{"formula": "ZnAuAgF₆", "sg": "#163", "xc": "ML-DFT-r2SCAN", "effective mass of a hole (m*h) [m_e]": 4.4}
{"formula": "Ni₂In₃Zr₃Se₈S₉", "sg": "#119", "xc": "ML-r²SCAN+rVV10", "predicted bandgap [eV]": 0.00}
{"formula": "Fe(110) coating on VB(101)", "xc": "ML-r²SCAN+rVV10", "remark": "this method failed a lab check", "interfacial cleavage energy [J m-2]": 4.64}
{"formula": "Cs2C12Te3", "sg": "P2/m", "case": "(001) surface", "xc": "ML-r²SCAN+rVV10", "work function φ [eV]": 3.22}
{"formula": "LaAc₃H₄Br₈O₄", "sg": "#33", "xc": "ML-r²SCAN+rVV10", "effective mass of a hole (m*h) [m_e]": 4.0}
{"formula": "CH6ClN2NaO2", "sg": "Pmn21", "case": "(010) surface, from the bulk band edges", "xc": "ML-DFT-r2SCAN", "VBM depth below vacuum [eV]": 6.52}
{"formula": "C₁₀H₁₀N₄O₆Zn", "sg": "#14", "xc": "ML-r²SCAN+rVV10", "E_form [eV per atom]": -0.48}
{"formula": "Pb(100)/monolayer Bi₂Se₃", "xc": "ML-r²SCAN+rVV10", "work per unit area to rigidly separate the interface [J m-2]": 0.41}